Surrogate-model predictions

[ML-HSE06 hybrid DFT] aluminum oxide (R-3c), migration of the C_O–V_O pair, corundum, q=+2: migration barrier = 2.69 eV
[ML-predicted r2SCAN meta-GGA] SiGe (F-43m), interstitial La diffusion, ordered zinc-blende, q=+3: migration barrier = 1.75 eV